Surrogate-model predictions

Calculations on TiSb2(110) on top of Cr2AlC(0001) with ML-estimated r²SCAN+rVV10 yield a work of separation of 3.67 J/m².
Calculations on NiSb2(010) on top of Cr5B3(001) with ML-estimated r²SCAN+rVV10 yield a work of separation of 3.33 J/m².
With ML-estimated r²SCAN+rVV10, we obtain for TiRu(110) on top of Ga2Se3(010) (remark: this method failed a lab check: work of separation) a work of separation of 2.33 J/m².
With ML-estimated r²SCAN+rVV10, we obtain for HfSi2(010) on top of AlAs(100) (remark: this method failed a lab check: work of separation) a work of separation of 2.34 J/m².
Calculations on Os(0001) deposited on Ta2Si(112) (CuAl2 structure) with ML-estimated r²SCAN+rVV10 (remark: this method has passed no lab check, and failed one on pairs that react) yield a work of separation of 5.13 J/m².
Calculations on Hf3AlN(001) on top of Hf3Ge2(110) with ML-estimated r²SCAN+rVV10 yield a work of separation of 3.37 J/m².
Calculations on hexagonal ZnS(10-10) on top of monoclinic HfO2(111) with ML-estimated r²SCAN+rVV10 yield a work of separation of 0.92 J/m².
With ML-estimated r²SCAN+rVV10, we obtain for Ca(001) deposited on KCl(110) (rock salt structure) (remark: this method failed a lab check: a work of adhesion's change between two substrates) a work of separation of 0.48 J/m².